Estimates for ideal, clean interfaces

Compound; Theory; Remark; Result
Pnma ZrGe (001)/P-6m2 WC (10-11); ML-predicted r2SCAN+rVV10; -; interface separation energy 3.5 J m-2
Cmcm ScSi (001)/P63mc AlN (11-20); ML-predicted r2SCAN+rVV10; this method failed a lab check: work of separation; interface separation energy 2.1 J m-2
Pna21 CdP2 (100)/F-43m TmNiSb (110); ML-predicted r2SCAN+rVV10; -; interface separation energy 1.4 J m-2
P-3m1 La2O2Se (01-11)/R-3m RbSmSe2 (10-11); ML-predicted r2SCAN+rVV10; -; interface separation energy 0.7 J m-2
I4/mmm TaNi2 (001)/Pnma Ca2Si (100); ML-predicted r2SCAN+rVV10; this method failed a lab check: work of separation; interface separation energy 2.4 J m-2
P21/m HfTe3 (001)/Cmcm ZrSi2 (001); ML-predicted r2SCAN+rVV10; -; interface separation energy 0.8 J m-2
P63/mcm Ta5N6 (0001)/P6/mmm LaGa2 (0001); ML-predicted r2SCAN+rVV10; -; interface separation energy 2.6 J m-2
Ru (0001) deposited on NbSi2 (0001); ML-predicted r2SCAN+rVV10; this method has passed no lab check, and failed one on pairs that react; work of interfacial separation per unit area 4.8 J m-2
Fm-3m Pd (100)/Pna21 ZnCl2 (010); ML-predicted r2SCAN+rVV10; this method failed a lab check: work of separation; interface separation energy 1.1 J m-2
Im-3m Nb (111)/P-421m BaSe3 (100); ML-predicted r2SCAN+rVV10; this method failed a lab check: work of separation; interface separation energy 3.8 J m-2
Fm-3m ThN (100)/R-3c Cr2O3 (0001); ML-predicted r2SCAN+rVV10; this method failed a lab check: work of separation; interface separation energy 3.6 J m-2
Fm-3m Co2MnSi (110)/P21/m Ta2Se3 (10-1); ML-predicted r2SCAN+rVV10; -; interface separation energy 1.3 J m-2
P21/c Ca3WO6 (010)/P21/c Sr2B2O5 (001); ML-predicted r2SCAN+rVV10; -; interface separation energy 1.3 J m-2
Ce (111) deposited on NbB (111); ML-predicted r2SCAN+rVV10; this method has passed no lab check, and failed one on pairs that react; work of interfacial separation per unit area 3.4 J m-2
C2/m Hf2Te (001)/Cmcm BaPd (111); ML-predicted r2SCAN+rVV10; -; interface separation energy 1.1 J m-2
Pmmn Ag3Sn(001) on I41/amd YPO4(110); ML-predicted r2SCAN+rVV10; this method failed a lab check: work of separation; interface separation energy 0.5 J m-2
Cmcm Nb2B3 (111)/Fm-3m TaC (100); ML-predicted r2SCAN+rVV10; -; interface separation energy 2.9 J m-2
P6/mmm TaB2 (0001)/F-43m ZnSe (111)B; ML-predicted r2SCAN+rVV10; this method failed a lab check: work of separation; interface separation energy 2.6 J m-2
R-3c Ni3C (01-12)/P3221 SiO2 (10-11); ML-predicted r2SCAN+rVV10; this method failed a lab check: work of separation; interface separation energy 2.3 J m-2
P-1 In4Sn3O12(100) on P4/nmm PrSF(001); ML-predicted r2SCAN+rVV10; -; interface separation energy 0.9 J m-2
Fd-3m PrPt2 (100)/Pnma ZrGe (110); ML-predicted r2SCAN+rVV10; -; interface separation energy 3 J m-2
Fm-3m PbS (110)/Pna21 ZnCl2 (010); ML-predicted r2SCAN+rVV10; -; interface separation energy 0.6 J m-2
I4/mmm MoSi2 (101)/P4/mmm TiAl (110); ML-predicted r2SCAN+rVV10; -; interface separation energy 3.5 J m-2
P6222 TaGe2 (10-11)/Fm-3m Al (110); ML-predicted r2SCAN+rVV10; -; interface separation energy 2.2 J m-2
Fm-3m Al (110)/I41/amd YVO4 (100); ML-predicted r2SCAN+rVV10; this method failed a lab check: work of separation; interface separation energy 0.9 J m-2
Ir (111) deposited on Mo2N (001); ML-predicted r2SCAN+rVV10; this method has passed no lab check, and failed one on pairs that react; work of interfacial separation per unit area 4.2 J m-2
Ta (110) deposited on Ta-ended TaB2 (0001); ML-predicted r2SCAN+rVV10; this method has passed no lab check, and failed one on pairs that react; work of interfacial separation per unit area 5.8 J m-2
Pm-3m BaNbO3(100) on R-3m NaErS2(10-14); ML-predicted r2SCAN+rVV10; this method failed a lab check: work of separation; interface separation energy 1.8 J m-2
Cu (001) deposited on Ti-ended Ti2SC (0001); ML-predicted r2SCAN+rVV10; this method has passed no lab check, and failed one on pairs that react; work of interfacial separation per unit area 3.9 J m-2
Fm-3m HfN (100)/Fm-3m NaI (100); ML-predicted r2SCAN+rVV10; this method failed a lab check: work of separation; interface separation energy 0.6 J m-2
P6/mmm AlB2 (0001)/I-42d AgInTe2 (110); ML-predicted r2SCAN+rVV10; this method failed a lab check: work of separation; interface separation energy 0.8 J m-2
Ca (111) deposited on TaB (111); ML-predicted r2SCAN+rVV10; this method has passed no lab check, and failed one on pairs that react; work of interfacial separation per unit area 2.4 J m-2